Formula; Space group; Case; Theory; Remark; Result
SeAu3; Pm-3m; (111) slab; ML-r2SCAN; -; hydrogen adsorption energy calculated with the r²SCAN functional -0.02 eV
cubic GaP (110)/orthorhombic CaB2O4 (101) interface; -; -; ML-r2SCAN+rVV10 with HSE06 band edges; -; valence band offset of GaP with respect to CaB2O4 3.48 eV
PbSn0.5Ti0.5O3/CaZr0.75Ti0.25O3, (001) orientation, at the in-plane lattice constant of Sr0.5Ca0.5Hf0.25Sn0.75O3; -; -; an ML model of a dielectric-dependent hybrid + spin-orbit coupling; this method failed a lab check; valence band offset of PbSn0.5Ti0.5O3 with respect to CaZr0.75Ti0.25O3 1.10 eV
Cu3Fe26; R-3m; -; ML-r2SCAN; -; estimated band gap 0.00 eV